{"formula": "Cu alloyed with Fe (T = 700 K)", "xc": "ML-r²SCAN", "Gibbs energy of GB segregation [eV]": -0.14}
{"formula": "W alloyed with Ba (T = 700 K)", "xc": "ML-r²SCAN", "Gibbs energy of GB segregation [eV]": -3.07}
{"formula": "Al alloyed with In (T = 900 K)", "xc": "ML-r²SCAN", "Gibbs energy of GB segregation [eV]": -0.49}
{"formula": "Hg in Cu at 500 K", "xc": "ML-r²SCAN", "Gibbs energy of GB segregation [eV]": -0.54}